ML-r²SCAN predicts that orthorhombic La2H3 (Cmcm) has a transverse acoustic velocity of 2.3 km/s.

ML-r2SCAN+U predicts that triclinic Ca3Mg5TiVO11 (P-1) has a transverse acoustic velocity of 5.2 km/s.

ML-r2SCAN+U predicts that triclinic Lu8MgZn7O20 (P-1) has a transverse acoustic velocity of 2.7 km/s.

ML-r²SCAN predicts that hexagonal Li2AuSn3 (P63/mmc) has a transverse acoustic velocity of 1.8 km/s.

ML-r²SCAN gives rhombohedral La6CoRhNi2 (R3) a transverse acoustic velocity of 1.4 km/s.

ML-r²SCAN gives tetragonal Sr2Ni3CuGa4 (P-4m2) a transverse acoustic velocity of 1.9 km/s.

ML-r2SCAN+rVV10 gives Ca2SnAlTe4 (P1) a transverse acoustic velocity of 1.8 km/s.

ML-r²SCAN gives cubic GaMg3 (Fm-3m) a transverse acoustic velocity of 2.6 km/s.

ML-r²SCAN gives orthorhombic Y3AlC3 (Pmma) a transverse acoustic velocity of 3.5 km/s.

ML-r²SCAN gives cubic Ti3W3C (Fd-3m) a transverse acoustic velocity of 2.7 km/s.

ML-r2SCAN+rVV10 gives tetragonal InAsSeS3 (I41/amd) a transverse acoustic velocity of 1.9 km/s.

ML-r²SCAN predicts that BaZnRuO4 (I4mm) has a transverse acoustic velocity of 2.9 km/s.

ML-r²SCAN predicts that tetragonal KNaLaTaO5 (P4/nmm) has a transverse acoustic velocity of 2.6 km/s.

ML-r²SCAN predicts that orthorhombic CaPtSn2 (Cmcm) has a transverse acoustic velocity of 1.9 km/s.

ML-r²SCAN gives triclinic K7Ba10Na14Hf4CoO30 (P-1) a transverse acoustic velocity of 2.6 km/s.

ML-r²SCAN gives tetragonal ScMoInAl (P4mm) a transverse acoustic velocity of 2.9 km/s.

ML-r²SCAN gives Sr2BePt4Zn3 (P-4m2) a transverse acoustic velocity of 1.8 km/s.

ML-r²SCAN gives hexagonal Sr3AuAl3Ge2 (P-62m) a transverse acoustic velocity of 2.8 km/s.

ML-r²SCAN gives tetragonal Zr4PtSi (P4/mcc) a transverse acoustic velocity of 2.5 km/s.

ML-r²SCAN gives orthorhombic La6AsN4 (Cmcm) a transverse acoustic velocity of 2.7 km/s.

ML-r²SCAN gives hexagonal Y3PtGa3Ge2 (P-62m) a transverse acoustic velocity of 2.2 km/s.

ML-r2SCAN+rVV10 gives monoclinic C14H18F6Cl2O2 (P21/m) a transverse acoustic velocity of 1.8 km/s.

ML-r²SCAN gives hexagonal Hf2ScCu6 (P6/mmm) a transverse acoustic velocity of 2.2 km/s.

ML-r2SCAN+rVV10 predicts that rhombohedral InAsSe3 (R3m) has a transverse acoustic velocity of 1.7 km/s.